Predictions of a model fitted to DFT (not calculations).

| compound | symmetry | case | method | result |
|---|---|---|---|---|
| CuNiPt2 | P4/mmm | - | ML-r2SCAN | stiffness matrix element C11 334 GPa |
| MnRhTaO6 | P42nm | - | ML-r2SCAN+U | c-axis hole effective mass 6.2 mₑ |
| CaRhGa2 | Cmcm | - | ML-r2SCAN | R at λ = 633 nm 63.8 % |
| BaNi2Ge2O7 | Pmn21 | - | ML-r2SCAN with spin–orbit coupling | r2SCAN+SOC band gap 2.37 eV |
| Y4NiPd3 | Pm | - | ML-r2SCAN | average interband contribution to Im(ε) in the 800–2500 nm range 32.7 |
| CoPd6 | Cmcm | point defect Vac_Co⁰, under cobalt-rich conditions | ML-r2SCAN | net moment change -2.83 μB |
| KSbTeS | Pnnm | - | ML-r2SCAN+D4 | mean atomic volume 32.7 Å³/atom |
| In2AlP3 | Imm2 | - | ML-r2SCAN | DOS effective mass m*_DOS (holes) 1.10 mₑ |